Estimates, from a fitted model

compound | ML-estimated band gap [electron-volts]
Ca3Ho2(AsS4)4 | 2.29
Sr3AsN | 1.21
La4Si3S6O6 | 4.22
Ga0.95Al0.05Sb | 0.78
K0.4Tl1.6S | 1.42
Cs2SnI2.1Br3.9 | 1.89
Ga2SiPbS6 | 2.78
Cs2Sn0.97Te0.03Cl6 (Fm-3m, #225) | 4.19